Surrogate-model predictions

1. HfZrO4 (space group Pc), Ta in place of one Zr atom next to substitutional Y on the Zr sublattice, an ordered alloy: ML-HSE06 (remark: shallow levels aren't counted) -2/-4 level, VBM-referenced 5.34 eV
2. α-quartz SiO2 (space group P3221), nearest-neighbor pair of an extra, interstitial sodium atom and a carbon atom at an interstitial site: ML-HSE06 (remark: shallow levels aren't counted) position of the 0/-1 level above the VBM 4.47 eV
3. zinc-blende GaAs, Si_Ga-W_Ga pair: ML-HSE06 (remark: shallow levels aren't counted) location of ε(+3/+2) above the valence band edge 0.11 eV
4. w-AlN, Sn-on-Al substitution directly beside the In-on-Al substitution: estimated HSE06 (remark: shallow levels aren't counted) (+1/-1) level measured from the valence band maximum 4.44 eV
5. wurtzite GaN (space group P63mc), Zn atom occupying a Ga site beside a Ta atom occupying a Ga site: ML-estimated HSE06 (remark: shallow levels aren't counted) ε(+1/0) referenced to the valence band edge 2.96 eV
6. monoclinic HfO2, nearest-neighbor pair of a Lu atom occupying a Hf site and C on the Hf site: ML-HSE06 (remark: shallow levels aren't counted) thermodynamic charge transition level (-3/-5) from the valence band 5.27 eV
7. cubic Y2O3 (space group Ia-3), nearest-neighbor pair of a V_Y vacancy and a Li atom occupying an Y site: surrogate HSE06 (remark: shallow levels aren't counted) -3/-4 charge-state transition energy above the VBM 2.56 eV
8. SiGe, ordered as zinc blende (the real alloy is random), interstitial Mn atom directly beside one F atom in an interstitial position: ML-HSE06 (remark: shallow levels aren't counted) +1/0 ionization level above the VBM 0.5 eV
9. 4H-SiC, nearest-neighbor pair of substitutional antimony on the silicon sublattice and palladium in place of one carbon atom: estimated HSE06 (remark: shallow levels aren't counted) E(+2/+1) − E_VBM 0.75 eV
10. cassiterite (SnO2), Cu interstitial in the first coordination shell of N on the O sublattice: surrogate HSE06 (remark: shallow levels aren't counted) +6/+4 level, VBM-referenced 0.11 eV
11. β-Si3N4, nearest-neighbour configuration of Cd on the Si sublattice and Na substituting for Si: estimated HSE06 (remark: shallow levels aren't counted) -1/-2 level, VBM-referenced 1.6 eV
12. c-Si, nearest-neighbour configuration of one C atom in an interstitial position and interstitial Be: surrogate HSE06 (remark: shallow levels aren't counted) transition level above valence band (+1/0) 0.56 eV
13. α-Al2O3, Cu_Al-Mn_Al pair: estimated HSE06 (remark: shallow levels aren't counted) transition level for -2/-3 relative to the VBM 4.8 eV
14. wurtzite ZnO (space group P63mc), Cu_Zn-Cu_Zn complex: ML-estimated HSE06 (remark: shallow levels aren't counted) E(+1/0) − E_VBM 0.23 eV
15. germanium, one Li atom in an interstitial position directly beside a single N interstitial: ML-estimated HSE06 (remark: shallow levels aren't counted) ε(+1/0) referenced to the valence band edge 0.08 eV
16. bixbyite In2O3, first-neighbour pair formed by Sb substituting for In and an extra Co atom between lattice sites: surrogate HSE06 (remark: shallow levels aren't counted) ε(+4/+3) − E_V 1.24 eV